Estimates from a network trained on simulations for materials that may not exist (not simulated directly).

formula & symmetry & method & log moment slope with log volume \\
\hline
MoCSeS & P3m1 & ML-DFT (r2SCAN) & 1.34 \\
Pt$_{39}$Ag$_9$Cu$_8$Mn & P2$_1$/m & ML-DFT (r2SCAN) & 0.49 \\